Learned estimates of DFT results for materials that may not exist (not simulated directly).

We ran ML-r2SCAN+rVV10 on Tl₂(SH)Cl (P2₁/m) and found that its E_f is -0.62 eV atom⁻¹.
When Sr₂NiAu₃Al₄ intermetallic (P-4m2) is calculated with ML-DFT-r2SCAN, the E_f is -0.61 eV atom⁻¹.